crystal  theory  unrelaxed work of separation [J/m²]
BiOCl monolayer on a V(110) electrode  ML-r2SCAN+rVV10  2.6
WSi2N4 monolayer on a Zn(10-10) electrode  ML-r2SCAN+rVV10  0.3